Surrogate-model predictions

YB6(110) (Pm-3m) on a Nb(100) (Im-3m) substrate was studied in ML-predicted r²SCAN+rVV10, where its work of separation equals 4.53 J/m². Within ML-predicted r²SCAN+rVV10, P63/mmc La(0001) on P4/mmm NbRu(111) is found to have a work of separation of 3.72 J/m². Within ML-predicted r²SCAN+rVV10, NbRu(101) (P4/mmm) on a Ti3Al(0001) (P63/mmc) substrate is found to have a work of separation of 4.56 J/m². TaAs(001) (I41md) on a PbTiO3(100) (Pm-3m) substrate was studied in ML-predicted r²SCAN+rVV10 (remark: this method failed a lab check: work of separation), where its work of separation equals 2.11 J/m². Within ML-predicted r²SCAN+rVV10, Mo5Si3(101) (I4/mcm) on an Er(0001) (P63/mmc) substrate is found to have a work of separation of 3.53 J/m². Nb3S4(10-10) (P63/m) on a Rb2PtCl6(110) (Fm-3m) substrate was studied in ML-predicted r²SCAN+rVV10 (remark: this method failed a lab check: work of separation), where its work of separation equals 1.23 J/m². Within ML-predicted r²SCAN+rVV10, Zr5Al3C(10-10) (P63/mcm) on a Bi2GeO5(100) (Cmc21) substrate (remark: this method failed a lab check: work of separation) is found to have a work of separation of 3.54 J/m². the Sr(111)/C(0001) (graphite structure) interface was studied in ML-predicted r²SCAN+rVV10 (remark: this method failed its lab check), where its work of separation equals 0.68 J/m². Within ML-predicted r²SCAN+rVV10, I41/a CaZnF4(001) on Fd-3m MgSc2S4(100) is found to have a work of separation of 1.27 J/m². CuSe2(101) (Pnnm) on a TiIr3(100) (Pm-3m) substrate was studied in ML-predicted r²SCAN+rVV10, where its work of separation equals 3.47 J/m². Pt(100) (Fm-3m) on a KInTe2(211) (I4/mcm) substrate was studied in ML-predicted r²SCAN+rVV10 (remark: this method failed a lab check: work of separation), where its work of separation equals 1.97 J/m². Within ML-predicted r²SCAN+rVV10, VNi3(001) (I4/mmm) on a Nb4N5(100) (I4/m) substrate is found to have a work of separation of 3.67 J/m². Cs(100) (Im-3m) on a Fe3C(110) (Pnma) substrate was studied in ML-predicted r²SCAN+rVV10, where its work of separation equals 0.63 J/m². NdTe(100) (Fm-3m) on a LaZn5(0001) (P6/mmm) substrate was studied in ML-predicted r²SCAN+rVV10, where its work of separation equals 1.46 J/m². Pm-3m HoTl(110) on Fm-3m ScB12(110) was studied in ML-predicted r²SCAN+rVV10, where its work of separation equals 3.23 J/m². Cu2SnTe3(101) (Imm2) on a MoTe2(0001) (P63/mmc) substrate was studied in ML-predicted r²SCAN+rVV10 (remark: this method failed a lab check: work of separation), where its work of separation equals 0.38 J/m². TbAs(100) (Fm-3m) on a NbN(10-10) (P-6m2) substrate was studied in ML-predicted r²SCAN+rVV10, where its work of separation equals 1.35 J/m². Within ML-predicted r²SCAN+rVV10, Nb(110) (Im-3m) on a Nb6C5(021) (C2/m) substrate is found to have a work of separation of 4.14 J/m². Within ML-predicted r²SCAN+rVV10, YCo5(11-21) (P6/mmm) on a Mg(10-10) (P63/mmc) substrate is found to have a work of separation of 2.64 J/m². P-6m2 TaN(11-20) on Pmmn TaNi3(100) was studied in ML-predicted r²SCAN+rVV10, where its work of separation equals 4.68 J/m². Within ML-predicted r²SCAN+rVV10, Ti2N(111) (P42/mnm) on a CdSiAs2(110) (I-42d) substrate (remark: this method failed a lab check: work of separation) is found to have a work of separation of 2.62 J/m². ZrB2(10-11) (P6/mmm) on a CaSnO3(0001) (R-3) substrate was studied in ML-predicted r²SCAN+rVV10 (remark: this method failed a lab check: work of separation), where its work of separation equals 0.76 J/m². Within ML-predicted r²SCAN+rVV10, TaGe2(10-11) (P6222) on a NbIr(101) (P4/mmm) substrate is found to have a work of separation of 3.55 J/m². Within ML-predicted r²SCAN+rVV10, TiIr3(111) (Pm-3m) on a CoSn(20-21) (P6/mmm) substrate is found to have a work of separation of 3.81 J/m². Pm-3m TmAu(111) on Im-3m Nb(100) was studied in ML-predicted r²SCAN+rVV10, where its work of separation equals 2.94 J/m². Fm-3m Ag(111) on Pnma SrH2(001) was studied in ML-predicted r²SCAN+rVV10 (remark: this method failed a lab check: work of separation), where its work of separation equals 0.92 J/m². ScPt3(111) (Pm-3m) on an YZn(111) (Pm-3m) substrate was studied in ML-predicted r²SCAN+rVV10, where its work of separation equals 3.32 J/m². P4/nmm HfSiS(001) on P4mm BaTiO3(100) was studied in ML-predicted r²SCAN+rVV10 (remark: this method failed a lab check: work of separation), where its work of separation equals 0.54 J/m². Within ML-predicted r²SCAN+rVV10, Co2FeAl(100) (Fm-3m) on a Te2SO7(010) (Pmn21) substrate (remark: this method failed a lab check: work of separation) is found to have a work of separation of 0.76 J/m². SrNbO3(101) (Pnma) on a PdGa(100) (P213) substrate was studied in ML-predicted r²SCAN+rVV10, where its work of separation equals 1.9 J/m². Al(001) on TiO2(110) (brookite structure) was studied in ML-predicted r²SCAN+rVV10 (remark: this method failed a lab check: a work of adhesion's change between two substrates), where its work of separation equals 1.14 J/m². TaN(100) (Fm-3m) on a V3Sb(100) (Pm-3n) substrate was studied in ML-predicted r²SCAN+rVV10, where its work of separation equals 3.08 J/m².